Machine-learning estimates, not calculations

Compound & Functional & Remark & Work of separation [J/m²] \\
\hline
Zn(0001) (P6$_3$/mmc)/ScB$_{12}$(111) (Fm$\bar{3}$m) & ML-r2SCAN+rVV10 & - & 2.46 \\
Ca$_4$As$_2$O(001) (I4/mmm)/CuBS$_2$(101) (I$\bar{4}$2d) & ML-r2SCAN+rVV10 & - & 1.4 \\
Ti$_2$N(110) (P4$_2$/mnm)/Rh(111) (Fm$\bar{3}$m) & ML-r2SCAN+rVV10 & - & 5.3 \\
Ni$_3$S$_2$(01$\bar{1}$2) (R32)/CaZrO$_3$(010) (Pnma) & ML-r2SCAN+rVV10 & this method failed a lab check: work of separation & 1.41 \\